Estimates, from a fitted model

compound | ML-estimated Debye temperature θ_D [kelvin]
H8WFe2B2O3: 390
LuSi2Fe: 380
TiGa2: 430
Sm2SeS2: 270
Ge0.7As0.3: 300
Ba3Rh4Br12: 150
ZrScTiNbV: 250
Rb2Nd2Se5: 190
InAg: 180
VCdTe2 (#14): 180
ErB4W: 640
HfAl1.2Zn1.8: 380
NdSi2Pt: 350
Ti0.92Ge0.08O2: 680
CsSr2GaSn2 (#64): 180
Cu11.4Ag0.6As4S13: 220